compound & symmetry & theory & interband ε_2 at 1 eV \\
\hline
MgMoPd2 & P4/mmm & ML-r²SCAN & 46 \\
Hf6AgAs2 & No. 189 & ML-r²SCAN & 26 \\
Ba2YCu3Bi4 & No. 115 & ML-r2SCAN+rVV10 & 10 \\
Nb3Al2Ge24As6Pt13 & Pm & ML-r²SCAN & 24 \\
Fe2CuZn8 & P-1 & ML-r²SCAN & 38 \\
Sc6Al27Pd13RuRh3 & No. 5 & ML-r²SCAN & 34 \\
CaYPdGa & Amm2 & ML-r²SCAN & 35 \\
NbW2Mo & No. 123 & ML-r²SCAN & 34 \\